Task: estimate the ML-r²SCAN result for the (103) facet of Sn₇Rh₂Ru in I4/mmm.
Answer: work function φ 4.34 eV

Task: estimate the ML-r²SCAN result for the (123̄2) facet of InAu₃Mg₂ in R3̄m.
Answer: work function φ 4.17 eV

Q: What does ML-RPBE give for the (11-26) surface of Hf2TaVRu2 in R3m?
A: The work function φ is 3.69 eV.

Q: What does ML-r²SCAN give for the (101̄1) facet of Pt₆CoFe₂ in R3̄?
A: The work function φ is 4.95 eV.

Task: estimate the ML-r2SCAN+D4 result for the (100) facet of MoIrTaS₇ in C2/m.
Answer: work function φ 5.74 eV

Q: What does ML-r²SCAN give for the (100) surface of Mg3Au2Zn4 in C2/m?
A: The work function φ is 3.76 eV.

Task: estimate the ML-r²SCAN result for the (010) surface of Sr3Y2Co5Si4 in Fmm2.
Answer: work function φ 2.39 eV

Task: estimate the ML-r²SCAN result for the (103) facet of Co₂TiSi₂ in I4/mmm.
Answer: work function φ 4.63 eV